Rough figures, taken from calculations and perturbed at random.

This section concerns Sn_Si at the a-Ti0.50Si0.50/Si contact (sample 9, plane 2, site 4, neighbours: 2 Ti, 4 Si), whose ΔE_seg (bulk reference) in approximate r2SCAN (VASP, relaxed, force limit: 0.01, spin orbit: False) is -0.7 eV.
With the approximate r2SCAN (VASP, relaxed) functional, the ΔE_seg (bulk reference) for P_Si at the a-Co0.50Si0.50/Si contact (sample 2, plane 1, site 3, neighbours: 4 Co, 2 Si) works out to -0.71 eV.
For P for Si in plane 1 (site 3, with 6 Ti and 2 Si as neighbours) at a contact of amorphous Ti0.50Si0.50 on Si, sample 11, we find the approximate r2SCAN (VASP, relaxed, k points: 4) ΔE_seg (bulk reference) to be about -0.93 eV.
When P_Si at the a-Ti0.50Si0.50/Si contact (sample 14, plane 2, site 2, neighbours: 2 Ti, 3 Si) is treated with approximate r2SCAN (Ansatz, on VASP's structure), the ΔE_seg (bulk reference) is -0.6 eV.
In approximate r2SCAN (Ansatz, on VASP's structure), the ΔE_seg (bulk reference) associated with the S-doped a-Ti0.50(Si,Ge)0.50/Si0.5Ge0.5 contact (wide-cell sample 3, dopant on Ge site 8 in plane 5, with 1 Ge and 3 Si neighbors) is -0.39 eV.
Method: approximate r2SCAN (VASP, relaxed); property: ΔE_seg (bulk reference); structure: a-Ti0.50Si0.50/Si interface model 14 with As_Si in plane 3 (site 1, 4 Si in the first shell); value: -0.2 eV.
With the approximate r2SCAN (VASP, relaxed) functional, the ΔE_seg (bulk reference) for a-Ti0.33Si0.67/Si interface model 3 with In_Si in plane 3 (site 4, 4 Si in the first shell) works out to -0.8 eV.
